Ba3Zr2O7 (Ccce), (010) surface
functional: ML-r2SCAN meta-GGA
surface energy per unit area: 0.61 J m⁻²

lithium palladium telluride (LiPd6Te) (I4/mmm, #139), (110) face
functional: ML-r2SCAN meta-GGA
surface energy per unit area: 1.20 J m⁻²

Er3HfN4 (Cmmm), (191) surface
functional: ML-r2SCAN meta-GGA
surface energy per unit area: 1.38 J m⁻²

Rb2GeBr2Cl4 (I4/mmm, #139), (101) face
functional: ML-r2SCAN+rVV10
surface energy per unit area: 0.19 J m⁻²